* Mo-terminated MoB2 (0001) (rhombohedral MoB2 type) covered by Pb (001): ML-r2SCAN+rVV10 (remark: this method failed a lab check) interface separation energy 2.53 J m-2
* BaHf(AsO4)2 (C2/m), (101) surface: ML-r²SCAN surface formation energy 0.64 J m-2
* ZrTaMn4 (F-43m): ML-r²SCAN electrical resistivity at 300 K 76 μΩ-cm
* Ac3Sm3Be6MoO18 (P21/c), temperature: 300: ML-r²SCAN direction-averaged phonon thermal conductivity of the isotopically pure crystal at 300 K from the Boltzmann transport equation with r2SCAN 2.00 W/m-K
* BaSi2Te5 (Fd-3m): ML-r2SCAN+rVV10 effective mass of holes 0.77 m0
* CaZrS3 (Pnma), Zr-site Al, under the most favorable growth conditions for the defect: ML-r2SCAN with HSE06 band edges (remark: further charges may be stable) E_form (E_F at midgap) 0.97 eV
* amorphous Hf-Sr-O-N (cation ratio Hf:Sr = 88:12, N/(N+O) = 0.31): ML-r2SCAN+rVV10 (remark: a learned potential made the glass) mass density ρ_m 9.15 g/cm³
* amorphous Ti80C20 oxide: ML-r2SCAN+rVV10 (remark: a learned potential made the glass) mass density ρ_m 3.68 g/cm³
* P6/mmm NbAu2(10-10) on P-3m1 Ag2BaS2(0001): ML-r2SCAN+rVV10 (remark: this method failed a lab check) work of separation per unit area 2.31 J m-2
* Zn3As2 (I41/acd), (116) surface: ML-r2SCAN+rVV10 surface formation energy 0.64 J m-2
* P63/mmc Ti(0001) on Pnma BiF3(101): ML-r2SCAN+rVV10 (remark: this method failed a lab check) work of separation per unit area 4.09 J m-2
* CuAuH6 (C2/m): ML-r2SCAN+rVV10 formation energy per atom 0.14 eV/atom